These calculated values have been blurred a little, so none is exact.

Method: approximate HSE06 + SOC; property: conduction band offset (In$_{0.4375}$Ga$_{0.5625}$As$_{0.25}$Sb$_{0.75}$ relative to InAs); structure: InAs/In0.4375Ga0.5625As0.25Sb0.75 on GaSb(001); value: about 0.5 eV.
Within the approximate HSE06 + SOC approximation, the conduction band offset (Si relative to Si$_{0.3125}$Ge$_{0.65625}$Sn$_{0.03125}$) for the junction between Si$_{0.3125}$Ge$_{0.65625}$Sn$_{0.03125}$ and Si, coherently strained to (001)-oriented Si takes the value about -0.17 eV.
The conduction band offset (Hg$_{0.3125}$Mg$_{0.6875}$S$_{0.5}$Te$_{0.5}$ relative to InAs) for InAs/Hg0.3125Mg0.6875S0.5Te0.5 on GaSb(110) (remark: this method failed a lab check: barrier for electrons), according to approximate HSE06 + SOC, is 0.84 eV.
Our approximate HSE06 + SOC estimate of the conduction band offset (Si$_{0.40625}$Ge$_{0.59375}$ relative to Ge) for the junction between Ge and Si$_{1-x}$Ge$_{x}$ (x = 0.59375), coherently strained to (001)-oriented Ge is about -0.2 eV.
Turning to the junction between Al$_{0.75}$Ga$_{0.25}$As$_{0.5625}$P$_{0.4375}$ and In$_{x}$Al$_{1-x}$P (x = 0.75), coherently strained to (001)-oriented GaAs, the approximate HSE06 + SOC conduction band offset (In$_{0.75}$Al$_{0.25}$P relative to Al$_{0.75}$Ga$_{0.25}$As$_{0.5625}$P$_{0.4375}$) amounts to -0.02 eV.
Next is the junction between Si$_{0.65625}$Ge$_{0.3125}$Sn$_{0.03125}$ and Si$_{1-x}$Ge$_{x}$ (x = 0.5), coherently strained to (001)-oriented Si$_{0.5}$Ge$_{0.5}$, where approximate HSE06 + SOC puts the conduction band offset (Si$_{0.5}$Ge$_{0.5}$ relative to Si$_{0.65625}$Ge$_{0.3125}$Sn$_{0.03125}$) at -0.12 eV.
For the conduction band offset (BaTiO$_{3}$ relative to KNb$_{0.5}$Sb$_{0.5}$O$_{3}$) of the junction between KNb$_{x}$Sb$_{1-x}$O$_{3}$ (x = 0.5) and BaTiO$_{3}$, coherently strained to (001)-oriented SrTiO$_{3}$ (remark: this method failed a lab check: barrier for electrons), approximate dielectric-dependent hybrid + SOC yields -1.0 eV.
For the conduction band offset (In$_{0.5625}$Ga$_{0.4375}$As relative to InAs$_{0.5}$P$_{0.5}$) for the junction between InAs$_{1-x}$P$_{x}$ (x = 0.5) and In$_{x}$Ga$_{1-x}$As (x = 0.5625), coherently strained to (001)-oriented InP, the approximate HSE06 + SOC value is -0.1 eV.
If you need the conduction band offset (AlAs$_{0.0625}$Sb$_{0.9375}$ relative to In$_{0.375}$Ga$_{0.625}$As$_{0.8125}$Sb$_{0.1875}$) for In0.375Ga0.625As0.8125Sb0.1875/AlAs0.0625Sb0.9375 on GaSb(001), approximate HSE06 + SOC gives about 1.35 eV.
The conduction band offset (β-Ga$_{2}$O$_{3}$ relative to β-Al$_{0.25}$In$_{0.25}$Ga$_{1.5}$O$_{3}$) that approximate dielectric-dependent hybrid + SOC assigns to β-Al0.25In0.25Ga1.5O3/β-Ga2O3 on β-Al0.25In0.25Ga1.5O3(001) is about -0.07 eV.
The approximate HSE06 + SOC prediction for the conduction band offset (Cd$_{0.0625}$Mg$_{0.9375}$Se relative to Zn$_{0.9375}$Cd$_{0.0625}$Te) of the junction between Zn$_{x}$Cd$_{1-x}$Te (x = 0.9375) and Cd$_{x}$Mg$_{1-x}$Se (x = 0.0625), coherently strained to (001)-oriented InP is about -0.48 eV.
The conduction band offset (Zn$_{0.75}$Cd$_{0.25}$Te relative to CdSe) that approximate HSE06 + SOC assigns to the junction between CdSe and Zn$_{x}$Cd$_{1-x}$Te (x = 0.75), coherently strained to (001)-oriented GaSb is about 1.15 eV.
For the junction between AlSb and Zn$_{x}$Cd$_{1-x}$Te (x = 0.9375), coherently strained to (110)-oriented AlSb (remark: this method failed a lab check: barrier for electrons), the approximate HSE06 + SOC conduction band offset (Zn$_{0.9375}$Cd$_{0.0625}$Te relative to AlSb) is -0.06 eV.
If approximate HSE06 + SOC is used for Al0.375Ga0.625As0.4375P0.5625/In0.1875Al0.8125As0.875P0.125 on GaAs(001), the resulting conduction band offset (In$_{0.1875}$Al$_{0.8125}$As$_{0.875}$P$_{0.125}$ relative to Al$_{0.375}$Ga$_{0.625}$As$_{0.4375}$P$_{0.5625}$) is -0.09 eV.
Result for the junction between GaAs$_{1-x}$Sb$_{x}$ (x = 0.125) and In$_{x}$Ga$_{1-x}$P (x = 0.375), coherently strained to (001)-oriented GaAs, approximate HSE06 + SOC level, conduction band offset (In$_{0.375}$Ga$_{0.625}$P relative to GaAs$_{0.875}$Sb$_{0.125}$): about 0.5 eV.
